Crystal	Method	Mass per unit volume [g cm⁻³]
amorphous Ge30Si5Se65	an ML model of a learned potential	3.9
a-Y–Ga–Mg–O–N (17 at.% Y, 14.3 at.% Ga, 13.4 at.% Mg, 45.4 at.% O and 10 at.% N)	an ML model of a learned potential	4.4
amorphous Ge55Sc19Ti20Y6 oxide	an ML model of a learned potential	3.8
amorphous As50Sr33Al17 oxide	an ML model of a learned potential	3.9
amorphous Si58La29Cr13 oxynitride with 23% N	an ML model of a learned potential	4.0
a-Si–Mg–O–N (33.3 at.% Si, 5 at.% Mg, 42 at.% O and 19.7 at.% N)	an ML model of a learned potential	2.6
amorphous Sr51Al41Si8 oxide	an ML model of a learned potential	3.7
a-Si–La–O–N (27.5 at.% Si, 9.7 at.% La, 49.7 at.% O and 13.2 at.% N)	an ML model of a learned potential	3.7
a-GeAsSbSeS (atomic ratio Ge:As:Sb:Se:S = 4:16:11:27:42)	an ML model of a learned potential	3.6
a-Si14.9Ta10.4Mg9.4O65.3	an ML model of a learned potential	4.3
a-La–Si–Al–O–N (16.5 at.% La, 14.8 at.% Si, 9.9 at.% Al, 38.2 at.% O and 20.6 at.% N)	an ML model of a learned potential	4.6
a-AlTeSe (atomic ratio Al:Te:Se = 23:17:60)	an ML model of a learned potential	4.3
a-Si–Mg–O–N (27.6 at.% Si, 13 at.% Mg, 41.6 at.% O and 17.8 at.% N)	an ML model of a learned potential	2.7
amorphous Ga85Sr15 oxynitride with 14% N	an ML model of a learned potential	4.3
a-GeSbSe (atomic ratio Ge:Sb:Se = 45:6:49)	an ML model of a learned potential	4.7
a-Si18.5Al16Y1.8O63.7	an ML model of a learned potential	2.6